BaLa2Al2Sn2 [Immm]
functional: ML-DFT (r2SCAN)
resistivity–mean free path product along the best axis: 27.1 ×10⁻¹⁶ Ω m²

Ba3Bi2B3Ir3Pt [P4/mmm]
functional: ML-DFT (r2SCAN)
resistivity–mean free path product along the best axis: 19.3 ×10⁻¹⁶ Ω m²

Ag8SnGeRu8 [P42/mmc]
functional: ML-DFT (r2SCAN)
resistivity–mean free path product along the best axis: 10.9 ×10⁻¹⁶ Ω m²

Pd5PtCu4 [P4/mmm]
functional: ML-DFT (r2SCAN)
resistivity–mean free path product along the best axis: 7.7 ×10⁻¹⁶ Ω m²